# A fitted model's guesses for real and hypothetical materials (not first-principles results)

FeTiGe in P-62m, no. 189, (011)-oriented surface by ML-r2SCAN → γ_surf 2.10 J/m²